Estimates, from a fitted model

For each compound: ML-estimated band gap [electron-volts]; ML-estimated Young's modulus [GPa]; ML-estimated average atomic volume [Å³ per atom]; ML-estimated coefficient of thermal conductivity [W/mK]; ML-estimated formation enthalpy [eV/atom]
Mn₂ZnBaO₄ (Fm3̄m, no. 225) is 2.54 108 13.92 2.08 -2.21
Ca4Sc3Nb7O26 is 4.12 166 12.06 1.74 -3.27
Ge₂Sb₂S₅ is 1.60 43.3 23.9 1.12 -0.34
H₄IrO₅ is 1.65 45.8 9.75 3.52 -0.80
BaZr0.9Mn0.1O3 is 3.24 232 14.50 4.20 -3.56
K5TiTl3Cl18 is 2.57 15.7 28.4 0.62 -1.58
Ag₀.₅₄K₂.₄₆YCl₆ is 5.08 23.9 28.6 0.73 -2.27
CeAgSnS₄ is 1.66 61 23.2 0.82 -1.14
Li₂Zr₂N₅ is 2.09 237 10.71 7.4 -1.27
Sr₂.₈₅Ba₀.₁₅Al₂N₄ is 2.96 130 15.75 2.18 -1.23
Rb₂AgSbCl₆ (Fm3̄m, no. 225) is 2.67 22.7 30.0 0.467 -1.45
Ag₃B₀.₈Sc₀.₂O₃ is 2.13 40.0 13.67 1.06 -1.11
TlAg₂TeI₅ is 1.70 17.8 36.7 0.250 -0.31
Ca₂MgGe₂O₇ is 5.49 65 13.57 2.35 -2.73
Cs4BiAs3S7 is 1.72 21.8 31.8 0.460 -0.80
MgAl₂Se₂S₂ is 3.66 68 21.9 2.55 -1.37
In₃SbTe₃ is 0.64 36.9 34.7 0.99 -0.37
Li₁.₆K₀.₄PrN₅O₁₅ is 4.64 31.1 12.51 1.45 -1.00
Gd2PdZnO6 is 2.02 166 11.83 2.54 -2.47
YSCl is 3.83 47.9 26.2 3.23 -2.52
InAs₀.₅₈P₀.₄₂ is 0.78 78 26.7 15.4 -0.33
CaAg₀.₃Na₀.₇AsO₄ is 3.78 85 13.46 1.58 -2.21
B0.95Fe0.05As is 1.51 243 14.08 205 -0.13
CsTlSe2 is 1.67 23.8 34.8 0.482 -0.77
Rb₂TeCl₄.₈F₁.₂ is 2.70 19.1 28.2 0.463 -1.62
Cs₂In₂S₅ is 2.86 28.4 30.8 0.85 -1.05
Y₀.₄Ho₁.₆Ti₂O₇ is 3.62 256 11.72 1.74 -3.64
La2AlNiS0.06O5.94 is 3.57 219 11.30 4.31 -3.18
CeV1.7P0.3BiO8 is 1.88 108 13.81 1.69 -2.63
Na₂ZnSnS₄ is 2.59 28.2 24.4 1.94 -0.99
CdS₀.₂Te₀.₈ is 1.46 40.5 31.5 1.86 -0.55
BaGd₂MnO₅ is 2.79 148 14.74 1.73 -3.25